Estimates for ideal, clean interfaces

[ML-predicted r²SCAN+rVV10] Ta3AlC2(0001)/BaAgSb(0001) junction (remark: this method failed a lab check: work of separation): ideal work of separation = 0.78 J/m2